Tb4O3 (P-4m2) | ML-r2SCAN+rVV10 (remark: 4f levels left out) | predicted bandgap energy: 0.0 eV
Cd/AlGaSb₂(001) Schottky junction | ML-r2SCAN meta-GGA | interfacial energy γ: 0.4 J m-2
Zr₆₅Ba₃₅ amorphous alloy | ML-r2SCAN meta-GGA (remark: a learned potential made the glass) | formation energy per atom: 0.2 eV/atom
Ba1 Ca2 O3 (011̄1) (P3̄m1, no. 164) | ML-RPBE | RPBE adsorption energy of N: 2.1 eV
monolayer GeS on ZrSiS | ML-r2SCAN+rVV10 | work of separation without relaxation: 0.3 J m-2
a-B₀.₇₆Lu₀.₂₄O₀.₉₃N₀.₃₈ | ML-r2SCAN meta-GGA (remark: a learned potential made the glass) | low-frequency dielectric constant: 8
B1 Cu2 In1 Se4 (I4̄, no. 82), nitrogen on the selenium site (NSe) | ML-DD-RSH-CAM (remark: further charges may be stable) | (-/0) acceptor level above the valence band: 0.5 eV
amorphous Si70Co30 oxide | ML-r2SCAN+rVV10 (remark: a learned potential made the glass) | Young's modulus: 63 GPa
Pd1 Sb1 Te4 (P2/m, no. 10) | ML-r2SCAN+rVV10 | predicted bandgap energy: 0.0 eV
F12 La1 Na2 Rb4 Y1 (R3̄, no. 148) | ML-r2SCAN meta-GGA (remark: without LO-TO splitting) | highest-frequency Γ mode without LO–TO splitting: 482 cm^-1
Sr2LuNbO6 (Fm-3m) | ML-r2SCAN meta-GGA | bulk modulus B_0: 156 GPa
Cr1 O6 Ti1 Y2 (P2₁/c, no. 14) | ML-r2SCAN+U | valence-band hole effective mass: 5 m_e
Mg4Ir3Rh3Au3 (R3) | ML-r2SCAN meta-GGA | formation energy: -0.3 eV/atom
interface of In₀.₁₂₅Al₀.₈₇₅As with Hg₀.₁₈₇₅Zn₀.₃₇₅Mg₀.₄₃₇₅S, strained to Si₀.₅Ge₀.₅ (001) | ML-HSE06 + SOC (remark: this method failed a lab check) | conduction band offset (Hg₀.₁₈₇₅Zn₀.₃₇₅Mg₀.₄₃₇₅S relative to In₀.₁₂₅Al₀.₈₇₅As): -0.3 eV
amorphous Si52S41Te7 | ML-r2SCAN with HSE06's shift (remark: a learned potential made the glass; this method failed a lab check) | predicted Tauc optical gap: 1.9 eV
Al3 Ga1 Sb4 (P4̄3m, no. 215), aluminum self-interstitial (Alᵢ) | ML-r2SCAN+rVV10 with HSE06 band edges (remark: further charges may be stable) | (0/+) donor level above the valence band: 1.1 eV